Crystal & Symmetry & Functional & Electron effective mass [mₑ] \\
\hline
SnCd3Br8 & R-3m, No. 166 & ML-r²SCAN+rVV10 & 0.41 \\